Estimated by a model fitted to DFT

crystal & space group & case & functional & remark & result \\
\hline
HfO$_2$ (hafnium oxide) & Pca2$_1$ & complex of a Zr atom occupying a Hf lattice site and a Sn atom occupying a Hf lattice site & ML-HSE06 & - & binding energy (positive if they attract) (Fermi level at the host's own trapped hole's level) -0.04 eV \\
GaN (gallium nitride) & - & complex of a Be interstitial and a Ba atom occupying a Ga lattice site & ML-HSE06 & - & binding energy (positive if they attract) (between neutral defects) 3.83 eV \\
α-quartz germanium dioxide & - & complex of a Nb atom occupying a Ge lattice site and a Cl atom occupying an O lattice site & ML-predicted HSE06 & - & binding energy (positive if they attract) (Cl_O(+1) + Nb_Ge(0) → Cl_O–Nb_Ge(+1)) 0.45 eV \\
ZnO (zinc oxide) & - & complex of a Ta atom occupying a Zn lattice site and a La atom occupying a Zn lattice site & surrogate HSE06 & - & binding energy (positive if they attract) (La_Zn(+1) + Ta_Zn(+3) → La_Zn–Ta_Zn(+4)) -1.16 eV \\
4H-silicon carbide & P6$_3$mc & complex of a F atom occupying a C lattice site and a B atom occupying a Si lattice site & surrogate HSE06 & shallow levels aren't counted & transition level above valence band (+1/0) 1.9 eV \\
beta-Ga2O3 & C2/m & Mn on Ga's site next to S on O's site & surrogate HSE06 & shallow levels aren't counted & transition level below conduction band (+4/+3) 2.99 eV \\
AlN (aluminum nitride) & - & complex of a Mn interstitial and a C atom occupying a N lattice site & estimated HSE06 & - & binding energy (positive if they attract) (between neutral defects) 3.09 eV \\
C (carbon) & Fd$\bar{3}$m & W diffusing interstitially, diamond-cubic, charge state +2 & ML-r2SCAN & - & migration barrier 3.4 eV \\
hafnon (hafnium silicate) & - & complex of a Sc atom occupying a Si lattice site and an In atom occupying a Si lattice site & ML-predicted HSE06 & shallow levels aren't counted & transition level below conduction band (-1/-2) 5.91 eV \\
HfZrO4 & Pc & vacancy of Zr next to a vacancy of Zr, an ordered alloy & ML-HSE06 & - & binding energy (positive if they attract) (v_Zr(-2) + v_Zr(-1) → v_Zr–v_Zr(-3)) 1.25 eV \\
h-boron nitride & P6$_3$/mmc & complex of a F atom occupying a N lattice site and an As atom occupying a B lattice site & ML-predicted HSE06 & - & binding energy (positive if they attract) (As_B(0) + F_N(-1) → As_B–F_N(-1)) 4.02 eV \\
Si (silicon) & - & complex of a Co interstitial and a monovacancy & surrogate HSE06 & shallow levels aren't counted & transition level above valence band (+1/0) 0.13 eV \\
C-type yttrium oxide & - & complex of a Zn atom occupying an Y lattice site and a C atom occupying an Y lattice site & ML-estimated HSE06 & shallow levels aren't counted & transition level above valence band (+3/+2) 0.32 eV \\
ZrO$_2$ (zirconia) & P4$_2$/nmc & diffusion of O-site As via O vacancies, tetragonal, charge state +1 & ML-r2SCAN & - & migration barrier 2.23 eV \\
CdTe (cadmium telluride) & - & complex of a Mn interstitial and a Ge atom occupying a Cd lattice site & surrogate HSE06 & shallow levels aren't counted & transition level above valence band (+3/+1) 0.35 eV \\
InGaZnO$_4$ (IGZO) & P2/m & complex of a Zr atom occupying a Zn lattice site and a Sc atom occupying a Ga lattice site, ordered alloy structure & estimated HSE06 & - & binding energy (positive if they attract) (Fermi level at mid-gap) 0.13 eV \\
GaAs (gallium arsenide) & - & Pd diffusing interstitially, charge state 0 & ML-predicted r2SCAN & - & migration barrier 0.32 eV \\
quartz (silica) & P3$_2$21 & complex of a C atom occupying a Si lattice site and a Ba atom occupying a Si lattice site & ML-predicted HSE06 & shallow levels aren't counted & transition level above valence band (0/-1) 2.65 eV \\
Ge (germanium) & - & complex of a Li interstitial and a substitutional Sb impurity & surrogate HSE06 & - & binding energy (positive if they attract) (between neutral defects) -0.08 eV \\
β-silicon nitride & P6$_3$/m & complex of a Se atom occupying a N lattice site and a S atom occupying a N lattice site & ML-HSE06 & shallow levels aren't counted & transition level above valence band (+2/0) 3.81 eV \\
bixbyite indium oxide & Ia$\bar{3}$ & complex of a Mo atom occupying an In lattice site and a Fe atom occupying an In lattice site & estimated HSE06 & - & binding energy (positive if they attract) (Fe_In(0) + Mo_In(+2) → Fe_In–Mo_In(+2)) 0.56 eV \\
α-alumina & R$\bar{3}$c & complex of a H interstitial and a Li atom occupying an Al lattice site & ML-HSE06 & - & binding energy (positive if they attract) (Fermi level at the valence band's top) 0.37 eV \\